Estimates, from a fitted model

For each compound: ML-estimated formation enthalpy [eV/atom]; ML-estimated volume per atom [Å³ per atom]; ML-estimated room-temperature thermal conductivity [W/(cm K)]; ML-estimated Debye temperature θ_D [K]
C3O5 = -1.1 13.3 0.047 230
AgH2BrO = -0.75 14.9 0.0074 180
NbAl1.66Cu0.34 = -0.44 15.6 0.19 490
SmGa3 = -0.58 20 0.28 280
ClF2KO2 = -1.1 17.0 0.009 210
Al2Fe3Si = -0.36 11.7 0.17 640
V2Pd5 = -0.19 14.2 0.28 350
Y5In3 = -0.54 29 0.019 220